Estimates only: a machine-learned model predicted what each named method would give, and no value below is a calculation or measurement. Some random noise has been added.

With the surrogate r2SCAN functional, the relaxed work of adhesion for Sc-terminated aluminium diboride-structured ScB2(0001) covered first with 2.7 nitrogen atoms per square nanometre and then with K(110) (remark: not checked against measurements) works out to 0.9 J/m².
The interfacial work of separation (both surfaces relaxed, impurity retained by the one that binds it more strongly) that surrogate r2SCAN assigns to the W(110)/TaN-terminated ε-Fe2N-structured Ta2N(10-11) interface after the addition of 9.9 carbon atoms per square nanometre (remark: not checked against measurements) is about 2.95 J/m².
Using surrogate HSE06, we find that the trap binding energy (last interstitial only, all species neutral, positive if trapped) for a single fluorine interstitial held at a cluster of one Sb substituted next to a vacancy in α-germanium is 1.7 eV.
With the surrogate HSE06 functional, the total vacancy-dopant binding energy for a vacancy with one As and three P on neighbouring lattice sites in diamond-cubic germanium (remark: all defects neutral) works out to about 5.6 eV.
The value we adopt for the surrogate r2SCAN bulk-to-interface segregation energy of carbon on a host lattice site at the boundary between Si(001) and a film of BeAu (relaxed from COD 1510595) (remark: an idealized interface) is about -0.1 eV.
For reference, the surrogate r2SCAN energy of segregation (dopant at the optimal interface site minus dopant in the semiconductor) for tin occupying one Si site at the SiGe(110) face beneath a layer of NbGe2 (remark: an idealized interface) is about -0.81 eV.
As for an extra ruthenium atom between lattice sites sitting between the Pd (fcc) film and the SiGe(001) surface (remark: an idealized interface), the interfacial segregation energy with surrogate r2SCAN comes out at about -1.86 eV.
Modelling the RuAl(110)/MnP-structured NiGe(011) junction incorporating 9.1e14 atoms/cm² of boron (remark: not checked against measurements) with surrogate r2SCAN, one finds that the work of separation (relaxed separated slabs minus the joined interface, per unit area, with the impurity on its preferred side) is 2.47 J/m².
The surrogate HSE06 E_bind (neutral defects, energy cost of separating the pair) for a nearest-neighbor V_La–Be_Al pair in rhombohedral LaAlO₃ is about -1.0 eV.
The surrogate r2SCAN number for the interface segregation energy of selenium on a host lattice site at the plane of contact between Ta2B and Si(001) (remark: an idealized interface) is about -1.97 eV.
Property: relaxed work of separation (impurity left on the energetically preferred surface); system: Ta(110) on HfO2(101) (tetragonal zirconia type) with an amount of nitrogen equivalent to 1/4 ML trapped beneath the film (remark: this method failed a lab check: a work of adhesion's change between two substrates); surrogate r2SCAN+rVV10 value: 2.3 J/m².
With exchange and correlation described by surrogate r2SCAN, the best-site segregation energy for an interstitial sodium atom at the interface of Si(110) with an overlayer of Ni3B (remark: an idealized interface) is -1.9 eV.
Question: For the Se vacancy complexed with S at the Se position in zinc blende ZnSe (No. 216), what is the pair binding energy for neutral pair from neutral constituents (> 0 is attractive) in surrogate HSE06? Answer: 0.6 eV.
The surrogate HSE06 number for the incremental interstitial binding energy of interstitial lithium held at a monovacancy with two In substituted in its first shell in Ge (remark: all defects neutral) is about 0.8 eV.
For the Sn(100)/ruthenium diboride-structured RuB2(110) boundary decorated with a sheet density of 3.6e14 hydrogen atoms per cm² (remark: this method has passed no lab check, and failed one on pairs that react), surrogate r2SCAN+rVV10 gives the impurity-modified work of separation as about 1.2 J/m².
